# Machine-learning estimates for known or invented materials (not simulated directly)

ML-r2SCAN+U predicts that Ta$_{2}$IrFeO$_{8}$ (R$\bar{3}$m) (calculated at 300 K) has a lattice contribution to the thermal conductivity of 7.0 W/m-K.

ML-r2SCAN+U gives Ta3Mo(AsO4)6 (R3) (at 300 K) a lattice contribution to the thermal conductivity of 1.54 W/m-K.

ML-r2SCAN gives GaZn$_{2}$RbTe$_{4}$ (I$\bar{4}$2m) (calculated at 300 K) a lattice contribution to the thermal conductivity of 1.62 W/m-K.

ML-r2SCAN predicts that Tm$_{2}$O$_{2}$CN$_{2}$ (P$\bar{3}$m1) (calculated at 300 K) has a lattice contribution to the thermal conductivity of 9.5 W/m-K.

ML-r2SCAN+U gives MnZnGd$_{2}$O$_{6}$ (R3) (calculated at 300 K) a lattice contribution to the thermal conductivity of 3.57 W/m-K.

ML-r2SCAN+U gives CoO$_{2}$H (Pmn2$_{1}$) (calculated at 300 K) a lattice contribution to the thermal conductivity of 73 W/m-K.

ML-r2SCAN+rVV10 gives Cd$_{3}$SeF$_{3}$ (R$\bar{3}$) (calculated at 300 K) a lattice contribution to the thermal conductivity of 1.26 W/m-K.

ML-r2SCAN predicts that Na2CdGe2Se6 (Cc) (at 300 K) has a lattice contribution to the thermal conductivity of 0.47 W/m-K.

ML-r2SCAN predicts that YF3 (Cmcm) (at 300 K) has a lattice contribution to the thermal conductivity of 5.9 W/m-K.

ML-r2SCAN+U gives rosiaite-type PbSb$_{2}$O$_{6}$ (calculated at 300 K) a lattice contribution to the thermal conductivity of 5.4 W/m-K.

ML-r2SCAN+rVV10 predicts that Cu$_{3}$CsSe$_{2}$ (P$\bar{3}$m1) (calculated at 300 K) has a lattice contribution to the thermal conductivity of 0.90 W/m-K.

ML-r2SCAN+rVV10 gives BeMg$_{2}$Te$_{3}$ (Pmmm) (calculated at 300 K) a lattice contribution to the thermal conductivity of 6.6 W/m-K.

ML-r2SCAN+U gives Li3AcO4 (Pmn21) (at 300 K) a lattice contribution to the thermal conductivity of 3.13 W/m-K.

ML-r2SCAN+U predicts that WMn$_{3}$O$_{6}$ (R$\bar{3}$) (calculated at 300 K) has a lattice contribution to the thermal conductivity of 2.06 W/m-K.

ML-r2SCAN+rVV10 predicts that Ra$_{3}$OTe$_{2}$ (Pnma) (calculated at 300 K) has a lattice contribution to the thermal conductivity of 1.06 W/m-K.

ML-r2SCAN predicts that CaPd2O3 (I41/amd) (at 300 K) has a lattice contribution to the thermal conductivity of 10.1 W/m-K.

ML-r2SCAN predicts that Ca2YLi5O6 (C2/m) (at 300 K) has a lattice contribution to the thermal conductivity of 4.9 W/m-K.

ML-r2SCAN predicts that CoF$_{3}$ (R$\bar{3}$c) (calculated at 300 K) has a lattice contribution to the thermal conductivity of 13.9 W/m-K.

ML-r2SCAN+U gives CoBaF$_{5}$ (P2$_{1}$2$_{1}$2$_{1}$) (calculated at 300 K) a lattice contribution to the thermal conductivity of 1.18 W/m-K.

ML-r2SCAN+rVV10 gives Hg$_{3}$CdMg$_{2}$Te$_{6}$ (R3m) (calculated at 300 K) a lattice contribution to the thermal conductivity of 0.75 W/m-K.

ML-r2SCAN+U gives VF$_{3}$ (R$\bar{3}$) (calculated at 300 K) a lattice contribution to the thermal conductivity of 10.3 W/m-K.

ML-r2SCAN gives Zr$_{6}$Y$_{2}$Gd$_{4}$O$_{21}$ (P1) (calculated at 300 K) a lattice contribution to the thermal conductivity of 2.90 W/m-K.

ML-r2SCAN+U predicts that PbO (C2/c) (calculated at 300 K) has a lattice contribution to the thermal conductivity of 3.33 W/m-K.

ML-r2SCAN gives Zr2FePtSb2 (C2) (at 300 K) a lattice contribution to the thermal conductivity of 8.9 W/m-K.

ML-r2SCAN+U gives AuZrSi2O6 (P-1, #2) (temperature: 300 K) a lattice contribution to the thermal conductivity of 3.6 W/m-K.

ML-r2SCAN gives SiTe6MoIrW2S (#2) (temperature: 300 K) a lattice contribution to the thermal conductivity of 9.8 W/m-K.

ML-r2SCAN+rVV10 gives BiSiTe (Pnma) (calculated at 300 K) a lattice contribution to the thermal conductivity of 2.30 W/m-K.

ML-r2SCAN+rVV10 gives BaSrZnSb2 (Cmc21, #36) (temperature: 300 K) a lattice contribution to the thermal conductivity of 1.28 W/m-K.

ML-r2SCAN+rVV10 predicts that Sn$_{2}$Ga$_{4}$TeS (I$\bar{4}$2d) (calculated at 300 K) has a lattice contribution to the thermal conductivity of 6.3 W/m-K.

ML-r2SCAN gives Cu$_{3}$Cr$_{4}$Mg$_{2}$GdO$_{11}$ (P$\bar{1}$) (calculated at 300 K) a lattice contribution to the thermal conductivity of 12.5 W/m-K.

ML-r2SCAN gives KLuMo2O8 (P2/c) (at 300 K) a lattice contribution to the thermal conductivity of 1.43 W/m-K.

ML-r2SCAN+rVV10 predicts that CdGa2Se4 (I-42m) (at 300 K) has a lattice contribution to the thermal conductivity of 6.1 W/m-K.